Task: estimate the ML-r²SCAN+rVV10 result for the (110) face of CuNiMnNb₂Si (space group Pmn2₁, orthorhombic).
Answer: surface energy σ 2.72 J/m²

Q: What does ML-r²SCAN with HSE06 band edges give for Mo2B on Si(110), with segregated Ga (remark: this method failed a lab check)?
A: The n-type barrier height is 0.52 eV.

Task: estimate the ML model of a dielectric-dependent hybrid+SOC result for a β-In₀.₂₅Ga₁.₇₅O₃/β-Lu₀.₇₅Ga₁.₂₅O₃ heterostructure, coherently strained to (001)-oriented β-Al₀.₂₅In₀.₅Ga₁.₂₅O₃ (remark: this method failed a lab check).
Answer: hole barrier from β-In₀.₂₅Ga₁.₇₅O₃ into β-Lu₀.₇₅Ga₁.₂₅O₃ -0.20 eV

Task: estimate the ML-r²SCAN with HSE06's shift result for Te-Se-Ge glass (43 at.% Se and 11 at.% Ge, balance Te) (remark: a learned potential made the glass; this method failed a lab check).
Answer: predicted E_g (Tauc) 0.86 eV

Task: estimate the ML-r²SCAN+U+rVV10 result for CaMn₂Br₆ (space group C2/m, monoclinic).
Answer: ΔE_f -1.59 eV per atom

Task: estimate the ML-r²SCAN+U result for CaLaMnNbO6 (space group P21).
Answer: bulk modulus B_0 148 GPa

Task: estimate the ML-r2SCAN result for In₃CdSiP₅ (space group C222₁, orthorhombic) (temperature: 300).
Answer: average lattice thermal conductivity κ_L at 300 K without isotope scattering (Boltzmann transport equation, r2SCAN) 16.3 W/mK

Q: What does ML-r²SCAN+rVV10 give for SnGa₂MgP₄ (space group I4̄2m, tetragonal)?
A: The average lattice thermal conductivity κ_L at 300 K without isotope scattering (Boltzmann transport equation, r2SCAN) is 31.9 W/mK.

Task: estimate the ML-r2SCAN result for the VIr₃–In₂AsP (110) interface.
Answer: γ_int 1.09 J/m²

Q: What does an ML model of a learned potential give for amorphous Si84Sr16 oxide?
A: The density is 2.58 g/cc.

Q: What does ML-r2SCAN give for Fe₂DySiC (space group Cmcm, orthorhombic)?
A: The unscreened plasma frequency is 2.08 eV.

Task: estimate the ML-PBEsol result for BiGa₃CdNi₄ (space group P4/nmm, tetragonal).
Answer: ΔE_f -0.26 eV per atom